Calculated results with some random noise added

HfZrO4 (HZO) (Pc), Ga_Hf-Si_Hf complex, ordered alloy
functional: approximate HSE06 hybrid DFT
pairing energy for Ga_Hf[−] + Si_Hf[+] -> (Ga_Hf–Si_Hf)[0] (energy cost of separating the pair): 0.31 eV

theta-alumina (C2/m), F_O-V_Al complex
functional: approximate HSE06 hybrid DFT
pairing energy for F_O[+] + V_Al[0] -> (F_O–V_Al)[+] (energy cost of separating the pair): 0.69 eV

C (carbon) (Fd-3m), Sn_C-H_i complex
functional: approximate HSE06 hybrid DFT
pairing energy for Sn_C[0] + H_i[0] -> (Sn_C–H_i)[0] (energy cost of separating the pair): -0.5 eV

fluorite-type cobalt disilicide, diffusion of interstitial F
functional: approximate r2SCAN meta-GGA
remark: The final single points moved r2SCAN's barrier by -0.30 eV, so it depends on the k-points, or on which electronic state a run finds
barrier to long-range migration in three dimensions: 1.74 eV